Estimated by a model fitted to DFT

ML-estimated r2SCAN+rVV10 run on B27-TiB (001)/cubic LaSe (100) finished: separation work = 2 J/m²
ML-estimated r2SCAN+rVV10 run on interface between Ga (010) and VB (101) (remark: this method has passed no lab check, and failed one on pairs that react) finished: ideal work of separation (W_sep) = 2.9 J/m²
ML-estimated r2SCAN+rVV10 run on interface between Pt (111) and Al-terminated Ti2AlN (0001) (remark: this method has passed no lab check, and failed one on pairs that react) finished: ideal work of separation (W_sep) = 5.1 J/m²
ML-estimated r2SCAN+rVV10 run on hexagonal Zr (0001)/orthorhombic Bi2GeO5 (100) (remark: this method failed a lab check: work of separation) finished: separation work = 4.8 J/m²